Estimates from a network trained on simulations for known or invented materials (not calculations)

ML-r2SCAN+rVV10 with HSE06 band edges gives Ia-3 In2O3(110) on R3m InGaZnO4(11-20) a valence-band edge of In₂O₃ above that of InGaZnO₄ of -0.30 eV. ML-r2SCAN+rVV10 with HSE06 band edges gives the rhombohedral strontium cyanamide (011̄2)/cubic copper niobium selenide (110) heterointerface a valence-band edge of SrCN₂ above that of Cu₃NbSe₄ of -0.74 eV. ML-r2SCAN+rVV10 with HSE06 band edges gives the cubic gallium phosphide (100)/scheelite-type CaZnF₄(001) heterointerface, lattice match 2 a valence-band edge of GaP above that of CaZnF₄ of 5.80 eV. ML-r2SCAN+rVV10 with HSE06 band edges gives the hexagonal beryllium oxide (112̄0)/cubic barium selenide (100) heterointerface a valence-band edge of BeO above that of BaSe of -3.17 eV. ML-r2SCAN+rVV10 with HSE06 band edges gives the cubic rubidium germanium iodide (110)/orthorhombic SrN₆(001) heterointerface a valence-band edge of RbGeI₃ above that of SrN₆ of 2.91 eV. ML-r2SCAN+rVV10 with HSE06 band edges predicts that the silica(101) [I4̄2d]/cubic cesium hexachlorostannate (111) heterointerface has a valence-band edge of SiO₂ above that of Cs₂SnCl₆ of -1.85 eV. ML-r2SCAN+rVV10 with HSE06 band edges predicts that the orthorhombic tantalum(V) nitride (110)/cubic SiC₂N₄(110) heterointerface has a valence-band edge of Ta₃N₅ above that of SiC₂N₄ of 0.87 eV. ML-r2SCAN+rVV10 with HSE06 band edges predicts that the cubic cadmium selenide (100)/orthorhombic zinc monoantimonide (100) heterointerface has a valence-band edge of CdSe above that of ZnSb of -1.24 eV. ML-r2SCAN+rVV10 with HSE06 band edges predicts that the chalcopyrite silver aluminum telluride (101)/cubic zinc diselenide (100) heterointerface has a valence-band edge of AgAlTe₂ above that of ZnSe₂ of -0.03 eV. ML-r2SCAN+rVV10 with HSE06 band edges predicts that the monoclinic scandium disilicate (010)/hexagonal molybdenum diselenide (0001) heterointerface has a valence-band edge of Sc₂Si₂O₇ above that of MoSe₂ of -1.75 eV. ML-r2SCAN+rVV10 with HSE06 band edges gives Fm-3m Xe(100) on C2/c NdB3O6(10-1) (remark: 4f levels left out) a valence-band edge of Xe above that of NdB₃O₆ of -0.36 eV. ML-r2SCAN+rVV10 with HSE06 band edges predicts that C2/c SnNb2O6(100) on Pnma NdBO3(011) (remark: 4f levels left out) has a valence-band edge of SnNb₂O₆ above that of NdBO₃ of 1.54 eV. ML-r2SCAN+rVV10 with HSE06 band edges gives the cubic boron phosphide (110)/monoclinic scandium tantalate (010) heterointerface a valence-band edge of BP above that of ScTaO₄ of 3.76 eV. ML-r2SCAN+rVV10 with HSE06 band edges gives Fm-3m Ar(111) on R-3m NaInSe2(10-14) a valence-band edge of Ar above that of NaInSe₂ of -5.53 eV. ML-r2SCAN+rVV10 with HSE06 band edges gives the hexagonal beryllium oxide (101̄0)/orthorhombic Rb₂Se₃(110) heterointerface a valence-band edge of BeO above that of Rb₂Se₃ of -3.50 eV. ML-r2SCAN+rVV10 with HSE06 band edges gives I4/mcm Ba3SiO5(112) on C2/c GdNbO4(110) (remark: 4f levels left out) a valence-band edge of Ba₃SiO₅ above that of GdNbO₄ of 1.46 eV.